Within ML-r2SCAN+rVV10 with HSE06 band edges, N on S's site in BiS2 (C2/m) (in the growth that favours it most) (remark: further charges may be stable) is found to have an energy of formation for net charge +2 with the electron chemical potential at the VBM of 2.99 eV.